| Formula | Symmetry | Method | Effective hole mass [m_e] |
|---|---|---|---|
| Lu2Al2Sb2Se9 | C2/c | ML-r2SCAN+rVV10 | 1.4 |
| Cd5Ga5I5Br12F8 | C2/m | ML-r2SCAN+rVV10 | 3.0 |
| KAl3TlAgBr12 | P-1 | ML-r2SCAN+rVV10 | 7 |
| Li6Ga2Sn2Se3O14 | C2 | ML-r2SCAN+rVV10 | 2.9 |
| Fr2Y3C9IN18 | P4/mbm | ML-r2SCAN+rVV10 | 2.8 |
| NaCa3RuO6 | R-3c | ML-r2SCAN | 6 |
| Rb5Tl3Hg3O2F24 | P-1 | ML-r2SCAN | 15 |
| BaK2GeTeSe3 | P1 | ML-r2SCAN+rVV10 | 1.1 |